These calculated values have been blurred a little, so none is exact.

Applied to Mo0.5W0.5S2 on WTe2 (remark: this method failed a lab check: barrier for holes), approximate r²SCAN+rVV10 with HSE06 band edges gives the hole barrier from the lower sheet into the upper as about 1.56 eV.
The binding energy (positive if they attract) (between neutral defects) for Ta on Zr's site next to a vacancy of Zr in monoclinic ZrO2 (P21/c) (remark: the host may rearrange around Ta_Zr–v_Zr(0); the host may rearrange around v_Zr(0); v_Zr can rearrange into a lower defect), according to approximate hybrid DFT (HSE06), is about 2.92 eV.
The entry for LaOBr/BiTeCl bilayer records the approximate r²SCAN+rVV10 with HSE06 band edges electron barrier from the lower sheet into the upper as 2.81 eV.
For vacancy-assisted diffusion of substitutional Ru on W sites in cubic W (Im-3m, bcc), the vacancy formation energy at the approximate DFT (r2SCAN) level of theory is about 3.6 eV.
Modelling ZrSe$_{2}$/WS$_{2}$ bilayer (remark: this method failed a lab check: barrier for holes) with approximate r²SCAN+rVV10 with HSE06 band edges, one finds that the hole barrier from the lower sheet into the upper is about -0.12 eV.
We report the approximate HSE06 with spin–orbit coupling electron barrier from the first layer into the second for the AlGaAs (Al content 12.5%)/AlGaAs (Al content 62.5%) interface, pseudomorphic on GaAs(001) as 0.15 eV.
Here the binding energy (positive if they attract) (N_O(-1) + v_O(+1) → N_O–v_O(0)) for a N atom occupying an O lattice site adjacent to a vacant O site in cubic Sc$_{2}$O$_{3}$ (Ia-3) is given by approximate DFT (r2SCAN) as 0.6 eV.
According to approximate r²SCAN (Ansatz, unrelaxed), the segregation energy from the bulk for B substituting for Si in plane 3 (site 1, 4 Si neighbors) at the a-Ti$_{0.50}$Si$_{0.50}$/Si interface, sample 17 equals about -0.54 eV.
Method: approximate DFT (r2SCAN); property: segregation energy (from the interior of In0.25Ga0.75N); structure: Be incorporated on Ga or In sites at the In$_{0.25}$Ga$_{0.75}$N/GaN(0001) heterojunction interface (at a coverage of 2.85 × 10¹⁴ atoms cm⁻²); value: about 0.17 eV.
Going by approximate hybrid DFT (HSE06), the binding energy (positive if they attract) (between neutral defects) for O on P's site next to O on P's site in zinc-blende GaP (F-43m) (remark: the host may rearrange around O_P–O_P(0)) should be 1.75 eV.
Estimated binding energy (positive if they attract) (Ta_Hf(-1) + O_i(-2) → Ta_Hf–O_i(-3)) for a Ta atom occupying a Hf lattice site adjacent to an O self-interstitial in monoclinic ordered Hf$_{0.5}$Zr$_{0.5}$O$_{2}$ (Pc, long-range-ordered alloy) (remark: the host may rearrange around Ta_Hf–O_i(-3)) (approximate hybrid DFT (HSE06)): about 0.2 eV.
Question: For Cu as an interstitial at the interface of In0.25Ga0.75As on GaAs(001) (1.56×10¹⁴ per cm²), what is the partition energy (inside In0.25Ga0.75As less inside GaAs) in approximate DFT (r2SCAN)? Answer: about -0.25 eV.
For vacancy-assisted diffusion of substitutional Zr on Ti sites in hexagonal Ti (P6$_{3}$/mmc, hcp), the activation energy of diffusion at the approximate DFT (r2SCAN) level of theory is 3.16 eV.
The predicted migration barrier (within the (0 0 1) plane) for S interstitial migration in hexagonal WSe$_{2}$ (P6$_{3}$/mmc, bulk 2H, q = 0), using approximate DFT (r2SCAN), is about 0.82 eV.
The value we adopt for the approximate DFT (r2SCAN) energy relative to the main interface site (in place of Si, in the second atomic layer of Si) of a substitutional Pb impurity (Ge or Si site) at the Si$_{0.5}$Ge$_{0.5}$-on-Si(110) interface (at a coverage of 1.19 × 10¹⁴ atoms cm⁻²) (remark: the alloy is an ordered stand-in) is about 0.0 eV.
If you need the electron barrier from the lower sheet into the upper for MoSSe/Mo$_{0.25}$W$_{0.75}$Te$_{2}$ bilayer, approximate r²SCAN+rVV10 with HSE06 band edges gives about 0.36 eV.
For reference, the approximate r²SCAN+rVV10 with HSE06 band edges hole barrier from the lower sheet into the upper for BiOCl/MoSeTe bilayer (remark: this method failed a lab check: barrier for holes) is about 2.80 eV.
